Surrogate-model predictions

Within surrogate r2SCAN+rVV10, I4/mcm Hf2Si(211) on R-3m UO2F2(0001) (remark: this method failed a lab check: work of separation) is found to have an ideal work of separation (W_sep) of 1.9 J/m².